# Neural-network predictions for materials that may not exist (not simulated directly)

a-(In₂O₃)₀.₅₇₅(SnO₂)₀.₃₆₂(GeO₂)₀.₀₆₃ by ML-r2SCAN+rVV10 (remark: a learned potential made the glass) => material density 6.7 g/cm^3
a-(ZnO)₀.₇₈₅(GeO₂)₀.₁₁₅(Al₂O₃)₀.₀₄₇(WO₃)₀.₀₅₂ by ML-r2SCAN+rVV10 (remark: a learned potential made the glass) => material density 5.4 g/cm^3
amorphous Ge51Fe49 oxide by ML-r2SCAN+rVV10 (remark: a learned potential made the glass) => material density 4.4 g/cm^3
a-Ge₃₂Sb₁₈Se₅₀ by ML-r2SCAN+rVV10 (remark: a learned potential made the glass) => material density 5.0 g/cm^3
a-(CaO)₀.₇₂(SiO₂)₀.₂₈ by ML-r2SCAN+rVV10 (remark: a learned potential made the glass) => material density 2.9 g/cm^3
a-Si₀.₈₁Mg₀.₁₉O₀.₄₆₃N₀.₈₉₈ by ML-r2SCAN+rVV10 (remark: a learned potential made the glass) => material density 2.9 g/cm^3
a-(In₂O₃)₀.₄₀₈(SnO₂)₀.₃₅₂(SiO₂)₀.₂₃₉ by ML-r2SCAN+rVV10 (remark: a learned potential made the glass) => material density 6.1 g/cm^3
Co₆₀Fe₁₅Ta₇P₁₈ metallic glass by ML-r2SCAN (remark: a learned potential made the glass) => material density 9.0 g/cm^3
a-(Ta₂O₅)₀.₄₆₅(GeO₂)₀.₄₂₅(B₂O₃)₀.₁₁ by ML-r2SCAN+rVV10 (remark: a learned potential made the glass) => material density 6.0 g/cm^3
amorphous Al52P48 oxide by ML-r2SCAN+rVV10 (remark: a learned potential made the glass) => material density 2.6 g/cm^3
amorphous Fe50Zr25La25 oxide by ML-r2SCAN+rVV10 (remark: a learned potential made the glass) => material density 5.6 g/cm^3
amorphous Hf66Zr30La4 oxide by ML-r2SCAN+rVV10 (remark: a learned potential made the glass) => material density 8.2 g/cm^3
Fe₇₄Ti₁₁W₅P₁₀ metallic glass by ML-r2SCAN (remark: a learned potential made the glass) => material density 7.8 g/cm^3
a-(Ta₂O₅)₀.₇₂(Y₂O₃)₀.₂₈ by ML-r2SCAN+rVV10 (remark: a learned potential made the glass) => material density 7.3 g/cm^3
a-Si₀.₇₄Hf₀.₂₆O₁.₃₁N₀.₄₆ by ML-r2SCAN+rVV10 (remark: a learned potential made the glass) => material density 4.3 g/cm^3
amorphous Ta75Si25 oxide by ML-r2SCAN+rVV10 (remark: a learned potential made the glass) => material density 6.2 g/cm^3
amorphous W70Ir30 by ML-r2SCAN (remark: a learned potential made the glass) => material density 16.6 g/cm^3
a-(La₂O₃)₀.₇₆(P₂O₅)₀.₁₉(Li₂O)₀.₀₅ by ML-r2SCAN+rVV10 (remark: a learned potential made the glass) => material density 5.7 g/cm^3
amorphous Sn71Hf14In11Ga4 oxide by ML-r2SCAN+rVV10 (remark: a learned potential made the glass) => material density 7.0 g/cm^3
amorphous Ti73La27 oxide by ML-r2SCAN+rVV10 (remark: a learned potential made the glass) => material density 4.7 g/cm^3
a-(ZrO₂)₀.₅(WO₃)₀.₄₇(MgO)₀.₀₃ by ML-r2SCAN+rVV10 (remark: a learned potential made the glass) => material density 5.6 g/cm^3
Mg₆₁Al₃₁P₈ metallic glass by ML-r2SCAN (remark: a learned potential made the glass) => material density 2.2 g/cm^3
Fe₆₁Co₂₈Zr₁₁ metallic glass by ML-r2SCAN (remark: a learned potential made the glass) => material density 7.8 g/cm^3
amorphous Mo67B30P3 by ML-r2SCAN (remark: a learned potential made the glass) => material density 8.9 g/cm^3